Machine-learning estimates, not calculations

R-3m PtCoO2(01-12) on P63/mmc WSe2(0001) by ML-r2SCAN+rVV10 (remark: this method failed a lab check: work of separation) → ideal work of separation 0.54 J m⁻²
Pnma MoGe2(001) on P-3m1 Ag2F(01-11) by ML-r2SCAN+rVV10 → ideal work of separation 2.29 J m⁻²
ZrAl₃(101) (I4/mmm) deposited on ZrGe₂(021) (Cmcm) by ML-r2SCAN+rVV10 → ideal work of separation 2.73 J m⁻²
LaPd₃(100) (Pm3̄m) deposited on TiPtGe(100) (F4̄3m) by ML-r2SCAN+rVV10 (remark: this method failed a lab check: work of separation) → ideal work of separation 3.07 J m⁻²
NbIr(100) (P4/mmm) deposited on YbSi₂(112̄1) (P6/mmm) by ML-r2SCAN+rVV10 → ideal work of separation 4.55 J m⁻²
P-1 CaGe2O5(010) on I4/mmm Sr2TiO4(001) by ML-r2SCAN+rVV10 → ideal work of separation 0.62 J m⁻²
ZrRh₃(111) (Pm3̄m) deposited on Ag(111) (Fm3̄m) by ML-r2SCAN+rVV10 → ideal work of separation 3.27 J m⁻²
Y₂C₃(100) (I4̄3d) deposited on NbN(101̄2) (P6̄m2) by ML-r2SCAN+rVV10 → ideal work of separation 3.54 J m⁻²